Machine-learning estimates for real and hypothetical materials:

At the ML-r²SCAN level, Li₅Na₄BrCl₈ in P1, no. 1 shows a mean electron mass of 0.45 m_e. According to ML-r²SCAN, without spin-orbit coupling, over all directions, orthorhombic InYO₃ has a mean electron mass of 0.40 m_e.